Estimates, from a fitted model

Columns: ML-estimated Debye temperature [kelvins]; ML-estimated enthalpy of formation ΔH_f [eV atom⁻¹]
Ba2Cu2Ni(SnO)2, 251 -1.2
Sr2W0.45CuTe0.55O6, 396 -2.3
LaBa3Ru4O12, 391 -2.2
TiGe, 473 -0.68
Co6Mo6Se, 408 -0.09
Ir0.75Co0.25O2, 434 -0.9
Sr2Mn2BaAs2O2, 252 -1.8
Mg0.96Mn0.04Co1.25Bi, 245 -0.09
SmBiTe, 195 -1.2
PdRh2, 419 0.02
Li0.3TaS1.84Te0.16 (P63/mmc), 243 -1.2
MoPt2B, 288 -0.32
VCo2, 463 -0.14
YCuP, 401 -1.1
Ba0.94Sr0.06Cu13, 304 -0.02
SnCu2, 289 -0.05